Machine-learning estimates, not calculations

| compound | space group | system | functional | remark | result |
|---|---|---|---|---|---|
| alpha-quartz SiO2 | - | potassium dopant on a silicon site neighboring a carbon dopant on a silicon site | surrogate HSE06 | shallow levels aren't counted | (2+/+) defect level above the top of the valence band 0.32 eV |
| 4H-SiC | P63mc | Ag on Si's site next to Be on Si's site | ML-predicted HSE06 | shallow levels aren't counted | (0/-) defect level above the top of the valence band 0.6 eV |
| wurtzite GaN | P63mc | silicon dopant on a nitrogen site neighboring a fluorine dopant on a nitrogen site | ML-estimated HSE06 | shallow levels aren't counted | (+/-) defect level above the top of the valence band 2.89 eV |
| baddeleyite-type HfO2 | - | interstitial manganese neighboring a silicon dopant on a hafnium site | ML-predicted HSE06 | shallow levels aren't counted | (5+/4+) defect level above the top of the valence band 0.54 eV |
| α-Al2O3 | R-3c | interstitial carbon neighboring a strontium dopant on an aluminum site | ML-estimated HSE06 | shallow levels aren't counted | (3+/+) defect level above the top of the valence band 2.79 eV |
| ordered Hf0.5Zr0.5O2 | Pc | silicon dopant on a hafnium site neighboring a calcium dopant on a zirconium site, atomically ordered alloy | estimated HSE06 | shallow levels aren't counted | (0/2-) defect level above the top of the valence band 1.49 eV |
| monoclinic ZrO2 | P21/c | tellurium dopant on an oxygen site neighboring a gallium dopant on a zirconium site | ML-estimated HSE06 | shallow levels aren't counted | (3+/+) defect level above the top of the valence band 1.53 eV |